ML-r²SCAN+rVV10 predicts that amorphous La61Ta22Nb17 oxide (remark: a learned potential made the glass) has an elastic modulus of 83 GPa. ML-r²SCAN+rVV10 with HSE06 band edges predicts that Pd₂Si(0001) (P6̄2m) on top of La₂Si₂O₇(001) (P2₁/c) (remark: this method failed a lab check) has a Schottky barrier to the conduction band of 3.16 eV. ML-r2SCAN gives a dilute Hf impurity in cubic Ta [Im3̄m, #229] an impurity solution energy relative to its pure element of 0.50 eV. ML-r²SCAN and r²SCAN+rVV10 gives orthorhombic EuI₃Tl [Cmcm, #63] an optical permittivity ε_opt of 4.47. ML-r²SCAN with HSE06's shift gives amorphous 63.4SiO₂·17.7K₂O·14.6SrO·4.3P₂O₅ (remark: a learned potential made the glass; this method failed a lab check) an estimated Tauc band gap of 6.10 eV. ML-r²SCAN+rVV10 predicts that triclinic C₈H₂₄InZnSi₂ [P1̄, #2] has an electron band mass of 1.01 m₀. ML-r²SCAN+rVV10 with HSE06 band edges predicts that LaMg(100) (Pm3̄m) on top of KNdTe₂(101̄1) (R3̄m), lattice match 2 (remark: this method failed a lab check; 4f levels left out) has a Schottky barrier to the conduction band of 0.04 eV. ML-r²SCAN+rVV10 gives I4/mmm CsAuCl3(001) on I-42d CuInSe2(101) (remark: this method failed a lab check) a work of separation W_sep of 0.24 J/m^2.